A fitted model's guesses (not calculations).

Ag4InB2 in Cmmm by ML-r2SCAN meta-GGA -> ħω_p 5.8 eV